Q: What does ML-r2SCAN give for PrY2HoB8 (Pbam)?
A: The absorption cross section per unit volume of a small sphere in water from 700 to 1350 nm is 9.1 μm²/μm³.